Output of a DFT surrogate for possibly hypothetical materials:

ML-HSE06 run on LaSmSiO5 (space group C2/m) (remark: 4f levels left out) finished: estimated electronic band gap = 6.2 eV
ML-HSE06+D3 run on Zn4Te3S (space group Pmm2) finished: estimated electronic band gap = 1.9 eV
ML-HSE06 run on Cs2Hf6C3Br4F9 (space group No. 12) finished: estimated electronic band gap = 0.1 eV
ML-HSE06 run on SrTeS3 (space group P3) finished: estimated electronic band gap = 2.3 eV
ML-HSE06 run on Mn5W(PO4)6 (space group No. 1) finished: estimated electronic band gap = 1.7 eV
ML-HSE06 run on Sc3AsS6 (space group No. 2) finished: estimated electronic band gap = 2.2 eV
ML-HSE06 run on K3SnCl2F6 (space group No. 123) finished: estimated electronic band gap = 2.8 eV
ML-HSE06 run on Y2Ag2Te3S (space group No. 8) finished: estimated electronic band gap = 1.3 eV
ML-HSE06 run on Ag3MoCl8 (space group No. 21) finished: estimated electronic band gap = 0.0 eV
ML-HSE06 run on Sc24ZrTi11O60 (space group No. 6) finished: estimated electronic band gap = 4.9 eV
ML-HSE06 run on PrYCo2O6 (space group P4mm) (remark: 4f levels left out) finished: estimated electronic band gap = 2.5 eV
ML-HSE06 run on Cs4SnS4 (space group No. 31) finished: estimated electronic band gap = 3.6 eV
ML-HSE06+D3 run on FeMoS4 (space group No. 187) finished: estimated electronic band gap = 0.8 eV
ML-HSE06 run on Hf2ZrTi2P4Pd2 (space group No. 8) finished: estimated electronic band gap = 0.0 eV
ML-HSE06 run on V5O4(BO3)2 (space group No. 18) finished: estimated electronic band gap = 1.4 eV
ML-HSE06 run on Ba6V3Zn2PO2 (space group No. 160) finished: estimated electronic band gap = 0.0 eV
an ML model of an optimally tuned hybrid with spin-orbit coupling run on NaLiV2Mo2O12 (space group No. 8) finished: estimated electronic band gap = 4.1 eV
ML-HSE06 run on FrAu (space group Pm-3m) finished: estimated electronic band gap = 1.1 eV
ML-DD-RSH-CAM with spin-orbit coupling run on InO2 (space group No. 14) finished: estimated electronic band gap = 3.8 eV
ML-HSE06 run on Bi25SiO40 (space group R3) finished: estimated electronic band gap = 0.2 eV
ML-DD-RSH-CAM with spin-orbit coupling run on WSiSe2S2 (space group No. 156) finished: estimated electronic band gap = 1.1 eV
ML-HSE06 run on La4Y8Sn3Ge3S6 (space group No. 38) finished: estimated electronic band gap = 0.0 eV
ML-HSE06 run on Cs2Tl3AtO6 (space group C2/m) finished: estimated electronic band gap = 1.4 eV
ML-HSE06 run on SbAsSe3 (space group C2/m) finished: estimated electronic band gap = 0.7 eV
ML-HSE06 run on CaPbC (space group No. 63) finished: estimated electronic band gap = 0.0 eV
ML-HSE06 run on Ba2InF7 (space group No. 62) finished: estimated electronic band gap = 7.3 eV
ML-HSE06 run on Sr2ZnSb2 (space group I-42d) finished: estimated electronic band gap = 0.7 eV
ML-HSE06 run on NaTaS6 (space group No. 9) finished: estimated electronic band gap = 2.6 eV
ML-HSE06 run on half-Heusler TaIrGe finished: estimated electronic band gap = 1.6 eV
ML-HSE06 run on Sc2MoC3 (space group No. 55) finished: estimated electronic band gap = 0.0 eV
ML-HSE06 run on Ra2SrTi3O9 (space group No. 35) finished: estimated electronic band gap = 3.4 eV
ML-HSE06 run on K2Tl3InCl6 (space group No. 12) finished: estimated electronic band gap = 3.1 eV